Surrogate-model predictions

| Formula | System | Method | Binding energy (positive if they attract) (C_In(+1) + Nb_In(+2) → C_In–Nb_In(+3)) [eV] |
|---|---|---|---|
| bixbyite In2O3 | first-neighbour pair formed by Nb on the In sublattice and a single C atom replacing In | surrogate HSE06 | 0.26 |